Surrogate-model predictions

Compound & Symmetry & Case & Method & Remark & Result \\
\hline
4H-SiC & - & pair made of substitutional Al on the Si site and substitutional Y on the C site & ML-HSE06 & - & association energy (Al_Si⁻ + Y_C⁻ -> (Al_Si-Y_C)²⁻, positive if bound) -0.63 eV \\
InGaZnO4 & P2/m & B on Ga's site next to Sr on Ga's site, an ordered alloy & ML-HSE06 & - & association energy (EF = Ev + Eg/2, positive if bound) 0.53 eV \\
HfO2 (hafnium oxide) & #29 & pair made of substitutional F on the O site and substitutional Lu on the Hf site & estimated HSE06 & - & association energy (EF = Ev + Eg/2, positive if bound) 0.42 eV \\
hexagonal GaN & - & pair made of substitutional Li on the Ga site and interstitial N & surrogate HSE06 & - & association energy (Li_Ga²⁻ + N_i⁺ -> (Li_Ga-N_i)⁻, positive if bound) 2.26 eV \\
rhombohedral LaAlO3 & - & pair made of substitutional In on the Al site and substitutional Mg on the Al site & estimated HSE06 & shallow levels aren't counted & (2+/+) charge transition level above the VBM 0.13 eV \\
Sc2O3 (scandium oxide) & #206 & Sn diffusing interstitially, bixbyite, q=+4 & ML-HSE06 & - & migration barrier 2.15 eV \\
BN & #194 & Al diffusing interstitially, hexagonal, q=-1 & ML-HSE06 & - & migration barrier 0.37 eV \\
theta-Al2O3 & - & pair made of substitutional B on the Al site and substitutional Sc on the Al site & surrogate HSE06 & - & association energy (p-type limit, EF = Ev, positive if bound) 0.28 eV \\
ZB InP & - & pair made of substitutional O on the P site and an interstitial C atom & ML-HSE06 & shallow levels aren't counted & (0/-) charge transition level above the VBM 1.18 eV \\
ZnO (zinc oxide) & #186 & P diffusing interstitially, wurtzite, q=+1 & ML-estimated r2SCAN & - & migration barrier 1.35 eV \\
GeO2 & #136 & Ge-vacancy-assisted migration of Ge-site Sr, rutile, q=-6 & ML-estimated r2SCAN & - & migration barrier 2.62 eV \\
ZnTe & F-43m & O migration by the vacancy mechanism, zinc-blende, on Te's site, paired with a vacancy of Te, charge 0 & ML-estimated HSE06 & - & migration barrier 2.1 eV \\
C & #227 & C-vacancy-assisted migration of C-site Re, diamond-cubic, q=-2 & surrogate r2SCAN & - & migration barrier 6.91 eV \\
alpha-quartz SiO2 & - & pair made of an interstitial H atom and an interstitial Na atom & ML-predicted HSE06 & - & association energy (neutral defects, positive if bound) 4.47 eV \\
diamond cubic Si & #227 & pair made of a substitutional Ag atom and an interstitial C atom & surrogate HSE06 & - & association energy (Ag_Si⁻ + C_i⁰ -> (Ag_Si-C_i)⁻, positive if bound) 1.6 eV \\
monoclinic ZrO2 & #14 & pair made of substitutional Ba on the Zr site and substitutional W on the Zr site & surrogate HSE06 & shallow levels aren't counted & (3+/2+) charge transition level above the VBM 0.27 eV \\